Estimates for ideal, clean interfaces

P-3m1 BaMg2As2(0001) on Cmc21 K2Se3(110) was studied in ML-r2SCAN+rVV10, where its work of separation equals 0.44 J/m².